| formula | space group | method | remark | result |
|---|---|---|---|---|
| amorphous Co50Zr32Si18 oxide | - | ML-r2SCAN+rVV10 | a learned potential made the glass | formation energy -2.7 eV/atom |
| C2H4CdIN5 | P21/c | ML-r2SCAN+rVV10 | - | predicted band gap 3.9 eV |